Values estimated by a neural network for real and hypothetical materials (not simulated directly):

According to ML-r2SCAN with HSE06's shift, amorphous 56.3ZrO2–19.8Ta2O5–24TiO2 (mol%) (remark: a learned potential made the glass; this method failed a lab check) has an estimated E_g (Tauc) of 4.44 eV. At the ML-r²SCAN level, Co1 Si1 Ti2 (116) (I-4m2, no. 119) shows a WF of 4.05 eV. According to ML-r2SCAN and r2SCAN+rVV10, P1 Sb1 Sr3 (P21/c, no. 14) has an optical dielectric constant of 7.90. At the ML-r²SCAN level, amorphous Si75Al17Ta8 oxynitride with 38% N (remark: a learned potential made the glass) shows a ΔE_f of -2.13 eV/atom. At the ML-r2SCAN+rVV10 with HSE06 band edges level, monolayer PbI2 on Nb(100) (remark: this method failed a lab check) shows an n-type Schottky barrier height of 1.14 eV. According to ML-r²SCAN, Ca1 In1 O4 Rh1 (Imma, no. 74) (remark: without LO-TO splitting) has a maximum zone-center phonon frequency (no LO-TO splitting) of 603 cm-1. At the ML-r²SCAN level, the (112) surface of N3Sc8 (C2/m) shows a γ_surf of 1.38 J m-2. At the ML-HSE06 + spin-orbit coupling level, the InGaP (In content 43.75%)–Al0.6875Ga0.3125As0.875P0.125 heterointerface (substrate: GaAs(001)) (remark: this method failed a lab check) shows a valence band lineup (first layer measured from the second layer) of -0.04 eV. According to ML-r²SCAN, Ag2 Bi1 P1 S4 (Imma, no. 74) has a hole effective mass of 0.39 m₀. At the ML-r²SCAN level, Li4 O5 S1 (C2/c, no. 15) shows a hole effective mass of 6.5 m₀. According to ML-r²SCAN, Au14 Cr1 In1 (Amm2, no. 38) has an ω_p of 5.53 eV. At the ML-r²SCAN level, Se1 Sn2 Te2 (R3m, no. 160) shows an enthalpy of formation of -0.25 eV/atom. At the ML-r2SCAN+rVV10 level, Al2 As2 Cd1 Se1 (P4/nmm, no. 129) shows an electron effective mass of 0.269 m₀. According to ML-r²SCAN, Cd2 F1 I1 O1 (P21/c, no. 14) has a shear modulus of elasticity of 15.3 GPa. According to ML-r2SCAN and r2SCAN+rVV10, Cu1 La1 S1 Te1 (R-3m, no. 166) has an optical dielectric constant of 8.7. At the ML-r²SCAN level, C1 Ca4 N7 Ti4 (P-42m, no. 111) shows an enthalpy of formation of -1.44 eV/atom. According to ML-r2SCAN+rVV10, amorphous 48ZnO–25MgO–16GeO2–11BaO (mol%) (remark: a learned potential made the glass) has a density of 4.80 g/cm³. At the ML-HSE06 level, a hafnium-on-calcium antisite defect (Hf_Ca) in Ca1 Hf1 O7 Si2 (C2, no. 5) (remark: further charges may be stable) shows a donor level (+/0) above E_v of 5.99 eV. At the ML-r²SCAN level, a-B52Mo22Co22Ta4 (remark: a learned potential made the glass) shows an energy of formation of -0.12 eV/atom. According to ML-r2SCAN+U, Ba2 Br1 O3 Sc1 (P4/nmm, no. 129) (at T = 300 K) has an isotope-pure lattice thermal conductivity (LTC) of 3.15 W/(m K). According to ML-r²SCAN, Fe73P21Si6 metallic glass (remark: a learned potential made the glass) has a density of 6.93 g/cm³. At the ML-r2SCAN+D3 level, a-Ge40Si15Sb10S24Te11 (remark: a learned potential made the glass) shows an estimated band gap E_g excluding band-tail states of 1.27 eV. At the ML-r2SCAN+rVV10 level, CsBa2I5 (Immm) shows a κ_L (avg., isotopically pure, 300 K, r2SCAN-BTE) of 0.39 W/(m K). According to ML-r²SCAN, Mg1 Nd1 O1 Sb1 (P4/nmm, no. 129) (at T = 300 K) has an isotope-pure lattice thermal conductivity (LTC) of 4.9 W/(m K). At the ML-r²SCAN level, Cd1 Li1 P1 (P63/mmc, no. 194) shows an incompressibility of 56 GPa. At the ML-r²SCAN level, B1 Co2 Ga2 Hf3 Ni4 (Pm, no. 6) shows a shear modulus of elasticity of 77 GPa. At the ML-r²SCAN level, the BAs (110)–Rh interface shows an energy per unit interface area of 0.23 J m-2. According to ML-r2SCAN+U, Co4 F17 Ga1 Rb4 (Cc, no. 9) (at T = 300 K) has an isotope-pure lattice thermal conductivity (LTC) of 0.94 W/(m K). At the ML-r²SCAN level, the neutral nitrogen vacancy (V_N) in N2 Sr1 Zn2 (Pnma, no. 62) (N-rich limit) shows an energy of formation of 1.87 eV. At the ML-r2SCAN with HSE06's shift level, amorphous 67ZrO2–24SiO2–9HfO2 (mol%) (remark: a learned potential made the glass; this method failed a lab check) shows an estimated E_g (Tauc) of 5.30 eV. At the ML-r²SCAN level, K2Na2Li2AsP (R3) shows a hole effective mass of 2.13 m₀. According to ML-r²SCAN, a dilute Nb solute in Ru (P63/mmc) has a ΔH_sol (elemental solute reference) of -0.55 eV.